Estimates, from a fitted model

Key facts about HgSe0.06S0.94
• ML-estimated band gap: 0.81 electron volts

Key facts about the lithium silver bismuth selenide Li0.294Ag0.126Bi2Se3
• ML-estimated band gap: 0.11 electron volts

Key facts about the barium tin niobium oxide Ba0.9Sn0.1Nb2O6
• ML-estimated band gap: 3.32 electron volts

Key facts about Ba0.4Sr0.6MnI4O12 (P1, no. 1)
• ML-estimated band gap: 3.10 electron volts

Key facts about the cesium magnesium arsenide CsMgAs
• ML-estimated band gap: 1.43 electron volts

Key facts about Cs3PMo3O13
• ML-estimated band gap: 3.31 electron volts

Key facts about Sr2AsSe5
• ML-estimated band gap: 1.57 electron volts

Key facts about NaNiVO4
• ML-estimated band gap: 1.65 electron volts

Key facts about BaAgPS4
• ML-estimated band gap: 3.36 electron volts

Key facts about PbGe9.4Ti0.6O15
• ML-estimated band gap: 2.57 electron volts

Key facts about the aluminum scandium oxide Al0.08Sc1.92O3
• ML-estimated band gap: 6.09 electron volts

Key facts about Sn2Sb2Te5
• ML-estimated band gap: 0.45 electron volts